Estimated by a model fitted to DFT

Calculations on interstitial Co diffusion in rhombohedral lithium tantalate [R3c] (+1 charge state) with ML-estimated HSE06 yield a migration barrier of 1.23 eV. With ML-predicted r2SCAN, we obtain for Y-vacancy-assisted migration of Y-site B in rhombohedral yttrium oxyfluoride [R-3m] (-3 charge state) a migration barrier of 2.42 eV. With ML-predicted r2SCAN, we obtain for interstitial B diffusion in orthorhombic yttrium fluoride [Pnma] (+3 charge state) a migration barrier of 1.07 eV. With surrogate r2SCAN, we obtain for C-vacancy-assisted migration of C-site Mn in 3C-silicon carbide [F-43m] (+2 charge state) a migration barrier of 5.86 eV. With ML-HSE06, we obtain for interstitial Ti diffusion in zinc-blende boron arsenide [F-43m] (+2 charge state) a migration barrier of 2.7 eV. With ML-HSE06, we obtain for Mo migration by the interstitial mechanism in GeO2 [P42/mnm] (rutile, charge 0) a migration barrier of 1.4 eV. Calculations on interstitial Ni diffusion in monoclinic zirconia [P21/c] (+1 charge state) with ML-estimated r2SCAN yield a migration barrier of 2.4 eV. Calculations on Cd-vacancy-assisted migration of Cd-site Sc in zinc-blende cadmium telluride [F-43m] (-1 charge state) with surrogate r2SCAN yield a migration barrier of 1.17 eV. Calculations on interstitial Mn diffusion in rock-salt magnesium oxide [Fm-3m] (+1 charge state) with ML-estimated HSE06 yield a migration barrier of 0.48 eV. With ML-HSE06, we obtain for interstitial Br diffusion in zircon-type ZrSiO4 [I41/amd] (+1 charge state) a migration barrier of 0.29 eV. With ML-estimated r2SCAN, we obtain for Zn-vacancy-assisted migration of Zn-site Si in zinc-blende ZnTe [F-43m] (-2 charge state) a migration barrier of 1.55 eV. With ML-r2SCAN, we obtain for interstitial Co diffusion in θ-alumina [C2/m] (+3 charge state) a migration barrier of 1.39 eV. Calculations on Al-vacancy-assisted migration of Al-site Si in zinc-blende aluminum arsenide [F-43m] (-2 charge state) with ML-estimated r2SCAN yield a migration barrier of 2.39 eV. With ML-predicted r2SCAN, we obtain for interstitial As diffusion in bixbyite yttrium oxide [Ia-3] (+1 charge state) a migration barrier of 1.02 eV.